A fitted model's guesses for materials that may not exist (not first-principles results)

## Sc4ZnCuGe2O12 in P212121
ML-r2SCAN+U results
average electron effective mass: 16.8 m₀

## junction between Ga0.8125In0.1875As and Al0.25Ga0.75As0.875Sb0.125 on AlAs0.25P0.75(001)
ML-HSE06 + spin-orbit coupling results
remark: this method failed a lab check
valence band offset (In0.1875Ga0.8125As relative to Al0.25Ga0.75As0.875Sb0.125): -0.02 eV

## ScGa2Ru6 in I-4
ML-r²SCAN results
estimated bandgap energy: 0.00 eV

## Cs2Pt3Se4 in No. 2
ML-r2SCAN+rVV10 results
average electron effective mass: 1.23 m₀

## Dy2AuZn16 in No. 156
ML-r²SCAN results
E_f: -0.28 eV atom⁻¹

## tetragonal GeO2(100)/orthorhombic As2SO6(001) interface
ML-r2SCAN+rVV10 results
remark: this method failed a lab check
work of separation: 0.26 J/m^2

## Sr3Mg6Zn5 in No. 59
ML-r²SCAN results
shear modulus G: 17.9 GPa

## amorphous Si25Ge20Se26Te29
ML-r2SCAN+rVV10 results
remark: a learned potential made the glass
dens.: 4.28 g/cm3